Estimates, from a fitted model

# ML-estimated forbidden gap [eV]; ML-estimated formation enthalpy [eV/atom]
Ca2CoCl2O2 = 3.23, -2.5
AgLiSe [Pnma] = 1.22, -0.72
PTbS = 1.33, -1.8
Cd0.5Sb0.5TeRh = 0.55, -0.47
AsPbO3 = 3.45, -1.4
Zn0.3Ga0.7P0.6S0.4 = 2.39, -0.71
Na2SnAl2S6 = 2.87, -1.2
barium zirconium selenide = 1.08, -1.9
AgIn0.75Ga0.25GeSe4 = 1.75, -0.44
EuPbClO2 = 2.48, -2.4
Li2SnI4.59Cl1.41 = 1.67, -1.0
selenium monoxide = 3.07, -0.55
Cs0.8Na0.2 = 3.00, -0.02
LiAl0.53In0.47Te2 = 2.13, -0.76
Dy0.1Er1.9Ti2O7 = 3.63, -3.6
Cs2ZnSi3S8 = 4.23, -1.2